# Learned estimates of DFT results (not first-principles results)

[ML-r2SCAN] InSc6S4 [Cmcm]: interband ε2 (0.75 eV) = 44.5
[ML-r2SCAN+rVV10] NpCsSbS [R3m]: interband ε2 (0.75 eV) = 5.8
[ML-r2SCAN] Y2Hf2ZrZn5Rh [P-31m]: interband ε2 (0.75 eV) = 41.2
[ML-r2SCAN+rVV10] Ca3Y9HfSc3Te16 [R-3m]: interband ε2 (0.75 eV) = 12.0
[ML-r2SCAN] Ti3Pt2In3 [P-62m]: interband ε2 (0.75 eV) = 48.3
[ML-r2SCAN] Mg2PdGa3 [Pnnm]: interband ε2 (0.75 eV) = 44.9
[ML-r2SCAN] Heusler Pd2YIn: interband ε2 (0.75 eV) = 36.1
[ML-r2SCAN] Y6Sc10N2O11 [C2/m]: interband ε2 (0.75 eV) = 32.4
[ML-r2SCAN] Ca2Au2Mn3 [C2/m]: interband ε2 (0.75 eV) = 40.5
[ML-r2SCAN] La6SnAs2S3 [C2/m]: interband ε2 (0.75 eV) = 5.4
[ML-r2SCAN+rVV10] SrGaBi [Cm]: interband ε2 (0.75 eV) = 11.8
[ML-r2SCAN] Mn8SiNi6Ge3Rh2 [P3m1]: interband ε2 (0.75 eV) = 28.7
[ML-r2SCAN] Sc4SnPTe2 [P2/m]: interband ε2 (0.75 eV) = 6.6
[ML-r2SCAN] V2PtC [R3m]: interband ε2 (0.75 eV) = 58
[ML-r2SCAN+rVV10] InPt3S6 [P-3m1]: interband ε2 (0.75 eV) = 11.0
[ML-r2SCAN] TcTeSe [F-43m]: interband ε2 (0.75 eV) = 5.4
[ML-r2SCAN] Sr2Zn8AgTe3As4 [R32]: interband ε2 (0.75 eV) = 3.27
[ML-r2SCAN] CaIn2Zn2 [Cmcm]: interband ε2 (0.75 eV) = 44.6
[ML-r2SCAN] La2PdPtZn4 [Amm2]: interband ε2 (0.75 eV) = 42.0
[ML-r2SCAN] Sr2NiPd3Sb4 [P-4m2]: interband ε2 (0.75 eV) = 42.9
[ML-r2SCAN] InAg3Al2 [P4/mmm]: interband ε2 (0.75 eV) = 57
[ML-r2SCAN] YZrAlGa2 [I-4m2]: interband ε2 (0.75 eV) = 33.2
[ML-r2SCAN] Y2CuSe [R-3m]: interband ε2 (0.75 eV) = 37.0
[ML-r2SCAN] K4Sr2Fe7Cu14 [P4/mmm]: interband ε2 (0.75 eV) = 32.7
[ML-r2SCAN] K3Ti2 [P4/mmm]: interband ε2 (0.75 eV) = 25.0
[ML-r2SCAN] Zr3Pb4Se [I4/mcm]: interband ε2 (0.75 eV) = 35.7
[ML-r2SCAN] NiPt2Zn5 [I4/mmm]: interband ε2 (0.75 eV) = 38.7
[ML-r2SCAN] CaNi3Ti2O6 [C2/m]: interband ε2 (0.75 eV) = 10.3
[ML-r2SCAN] Mg8InAs6P5Rh7 [Cm]: interband ε2 (0.75 eV) = 25.2
[ML-r2SCAN] ZrIrRe2Ge [P4/mmm]: interband ε2 (0.75 eV) = 27.2
[ML-r2SCAN+rVV10] AsP3 [Cmmm]: interband ε2 (0.75 eV) = 8.1
[ML-r2SCAN] ScAu3Si [I4mm]: interband ε2 (0.75 eV) = 36.8